Predictions of a model fitted to DFT for real and hypothetical materials (not first-principles results):

GaN(10-10) contacted by Y3Si5 | ML-r2SCAN | interface energy E_int: 0.3 J m⁻²
K2HgPt(CN)6·2H2O (space group P21/c) | ML-DD-r²SCANH with spin-orbit coupling | estimated E_gap: 5.2 eV
Bi1 Ni2 S1 (space group P4/nmm, no. 129) | ML-HSE06 | estimated E_gap: 0.0 eV
Cr2O3 (space group R-3c) | ML-HSE06 | high-frequency dielectric constant ε∞: 5.2
pyrochlore neodymium dititanate (100) surface | ML-r2SCAN (remark: 4f levels left out) | valence band maximum below the vacuum level: 5.9 eV
Al11Ge6Se34S49 glass | ML-HSE06 (remark: a learned potential made the glass) | estimated band gap excluding tail states: 2.4 eV
amorphous La72P28 oxide | ML-r²SCAN+rVV10 (remark: a learned potential made the glass) | modulus of elasticity in tension: 70 GPa
Pr3HfAs2F7 (space group R3m) | ML-r2SCAN | static k value: 30